Approximate values: calculated results with some random noise added.

In approximate r²SCAN with HSE06 band edges, the EF − Ev at the interface associated with In on ZnTe(110) (remark: this method failed a lab check: a barrier's change between two contacts on one III–V crystal; this method failed a lab check: a barrier's change between two nitrides or other such compounds on Si or Ge) is 0.80 eV.
The approximate r²SCAN (VASP, relaxed) prediction for the electron SBH shift of a-Ti₀.₅₀Si₀.₅₀/Si interface model 3 with In_Si in plane 3 (site 2, 4 Si in the first shell) is 0.40 eV.
This section concerns the Fe(Ga)–Al(Ga) pair in GaN, whose (0/1-) charge transition level below the CBM in approximate HSE06 is 0.43 eV.
The table lists the approximate HSE06 Em along [0 0 1] for S migration by the vacancy mechanism in GeO2 (P3121, α-quartz, on O's site, paired with a vacancy of O, charge 0) (remark: The program warned of excitonic_instability at the lowest form or on the highest hop, so an electronic state may not be the lowest; At the highest saddle the closed shell isn't the lowest electronic state) as 3.86 eV.
Note that the approximate r2SCAN mean segregation energy ΔE_seg per point defect for a Σ3(112) grain boundary in Ir with B in hole 1 and S for its roomy atom and Si for its tight atom is -1.4 eV.
In the approximate HSE06 + SOC description of the InP₀.₈₇₅As₀.₁₂₅/In₀.₉₃₇₅Ga₀.₀₆₂₅As₀.₅P₀.₅ heterojunction grown on InP(110), the VBM of InAs₀.₁₂₅P₀.₈₇₅ relative to In₀.₉₃₇₅Ga₀.₀₆₂₅As₀.₅P₀.₅ is -0.12 eV.
